Machine-learning estimates, not calculations

Task: estimate the surrogate r2SCAN result for diffusion of silicon-site silver via silicon vacancies in fluorite-type CoSi$_{2}$ (space group Fm-3m).
Answer: migration barrier 1.79 eV

Q: What does ML-HSE06 give for a complex of aluminum-site tin and aluminum-site sodium in AlN (remark: shallow levels aren't counted)?
A: The transition level below conduction band (+1/0) is 4.81 eV.

Task: estimate the surrogate HSE06 result for diffusion of aluminum-site manganese via aluminum vacancies in corundum Al$_{2}$O$_{3}$ (space group R-3c) (q = +1).
Answer: migration barrier 2.84 eV

Q: What does ML-r2SCAN give for migration of the vanadium interstitial in TeZn (q = +3)?
A: The migration barrier is 1.22 eV.

Q: What does estimated HSE06 give for a complex of the iron interstitial and indium-site lanthanum in cubic In$_{2}$O$_{3}$?
A: The binding energy (positive if they attract) (La_In(0) + Fe_i(+3) → La_In–Fe_i(+3)) is 0.16 eV.

Task: estimate the surrogate r2SCAN result for migration of the fluorine interstitial in anatase O$_{2}$Ti (space group I4$_{1}$/amd) (q = +1).
Answer: migration barrier 1.62 eV

Task: estimate the ML-estimated HSE06 result for a complex of the zinc vacancy and sulfur-site fluorine in zincblende SZn.
Answer: binding energy (positive if they attract) (F_S(+1) + v_Zn(-2) → F_S–v_Zn(-1)) 1.81 eV

Q: What does ML-HSE06 give for a complex of yttrium-site tin and oxygen-site carbon in cubic O$_{3}$Y$_{2}$ (space group Ia-3) (remark: shallow levels aren't counted)?
A: The transition level above valence band (-1/-3) is 4.97 eV.

Task: estimate the ML-predicted r2SCAN result for migration of the ruthenium interstitial in GaP (q = +2).
Answer: migration barrier 1.4 eV

Q: What does ML-predicted r2SCAN give for Ti migration by the interstitial mechanism in C (space group Fd-3m) (diamond-cubic, charge +2)?
A: The migration barrier is 1.96 eV.

Q: What does ML-estimated r2SCAN give for I migration by the interstitial mechanism in LiTaO3 (space group R3c) (rhombohedral, charge -1)?
A: The migration barrier is 1.27 eV.

Task: estimate the surrogate HSE06 result for B on Si's site next to Mo on Zr's site in ZrSiO4 (space group I41/amd).
Answer: binding energy (positive if they attract) (B_Si(-1) + Mo_Zr(0) → B_Si–Mo_Zr(-1)) 0.15 eV

Task: estimate the ML-predicted HSE06 result for a complex of lanthanum-site titanium and lanthanum-site silicon in A-type La$_{2}$O$_{3}$.
Answer: binding energy (positive if they attract) (Si_La(-1) + Ti_La(-1) → Si_La–Ti_La(-2)) 0.38 eV

Q: What does ML-predicted HSE06 give for a complex of zirconium-site iron and oxygen-site arsenic in monoclinic O$_{2}$Zr (remark: shallow levels aren't counted)?
A: The transition level above valence band (+6/+5) is 0.82 eV.

Task: estimate the ML-predicted HSE06 result for a complex of lanthanum-site zirconium and lanthanum-site calcium in rhombohedral AlLaO$_{3}$ (space group R-3c).
Answer: binding energy (positive if they attract) (Ca_La(-1) + Zr_La(0) → Ca_La–Zr_La(-1)) 0.08 eV

Task: estimate the ML-estimated HSE06 result for a complex of the sodium interstitial and the chlorine interstitial in Si.
Answer: binding energy (positive if they attract) (Fermi level at mid-gap) -0.06 eV

Q: What does estimated HSE06 give for a complex of the oxygen vacancy and oxygen-site nitrogen in monoclinic HfO$_{2}$?
A: The binding energy (positive if they attract) (N_O(+4) + v_O(+2) → N_O–v_O(+6)) is -1.09 eV.

Task: estimate the ML-estimated HSE06 result for migration of the gold interstitial in AlAs (q = -1).
Answer: migration barrier 0.79 eV

Task: estimate the ML-predicted HSE06 result for a vacancy of O next to interstitial F in ceria (CeO2) (space group Fm-3m) (remark: shallow levels aren't counted).
Answer: transition level above valence band (+1/0) 3.09 eV

Q: What does surrogate HSE06 give for a complex of hafnium-site lithium and hafnium on the oxygen site in HfO$_{4}$Zr (space group Pc) (an ordered alloy)?
A: The binding energy (positive if they attract) (Hf_O(+4) + Li_Hf(-3) → Hf_O–Li_Hf(+1)) is 4.23 eV.

Task: estimate the surrogate HSE06 result for a complex of the beryllium interstitial and an aluminum substitutional in Ge.
Answer: binding energy (positive if they attract) (Fermi level at mid-gap) 0.87 eV

Task: estimate the surrogate HSE06 result for a complex of the hydrogen interstitial and germanium-site carbon in rutile GeO$_{2}$ (remark: shallow levels aren't counted).
Answer: transition level above valence band (+1/-1) 3.57 eV

Task: estimate the estimated HSE06 result for a complex of the sodium interstitial and the oxygen vacancy in beta-Ga$_{2}$O$_{3}$ (remark: shallow levels aren't counted).
Answer: transition level above valence band (+3/+1) 2.4 eV

Q: What does ML-estimated HSE06 give for a complex of the beryllium interstitial and carbon-site oxygen in 4H-CSi?
A: The binding energy (positive if they attract) (O_C(0) + Be_i(0) → O_C–Be_i(0)) is 1.34 eV.